Surrogate-model predictions

2H-AlN, Ba in place of one Al atom paired with an extra, interstitial Al atom by surrogate HSE06 → binding energy with the Fermi level at the conduction band's bottom 0.49 eV